Estimates, from a fitted model

Each compound, then its ML-estimated band gap [eV]
Zn₃DyAs₃ is 0.57
BaKCsP₂O₇ is 6.7
CdO₀.₀₁Te₀.₉₉ is 1.4
K₂ZnSi₂Se₆ is 2.9
PbBi₅KO₉ is 2.6
Cd₀.₉₉Cr₀.₀₁Te is 1.5
CsTl₀.₂₁B₀.₆₃Cl₃ is 4.7
MnLi₆O₄ is 4.2
Cs4CoI6 is 3.0
Ba₀.₁Sr₀.₉TiO₃ is 3.3
Cu₂ZnBa₂Te₂O₂ is 1.8
C₁₆H₈Cl₂V₀.₀₂N₁.₉₈O₂ is 1.6
Li₀.₀₄ZrTl₂Pb₀.₉₆S₄ is 1.5
MgSe₀.₅₇S₀.₄₃ is 4.6
GeSc₂O₄ is 3.8
Lu₀.₄₂Nd₀.₅₈VO₄ is 3.6
cubic PbSrSSe (Fm-3m) is 1.6
CuBi₀.₈₅Sb₀.₁₅S₂ is 1.0
Y₂Rb₃P₃S₁₂ is 3.1
Y1.2Eu0.8O3 is 4.0
NdEuCu₀.₆Na₀.₄S₃ is 1.7
Mg₀.₈Sr₀.₂O is 6.3
CoNb₂Nd₂O₉ is 2.6
Zn0.98Hg0.02S is 3.4
Li3CeTlSO7 (P41) is 3.3
LaSr₂V₃O₁₁ is 3.1
Ga4Bi3Se10 is 1.3
Mo0.6W0.4O1.44Se0.56 is 1.3
Sb2S2.88Se0.12 is 1.6
AlHfY₃S₈ is 2.2
monoclinic WCdCa₂O₆ (P2₁/c) is 3.4
Mo₃Dy₂O₁₂ is 3.5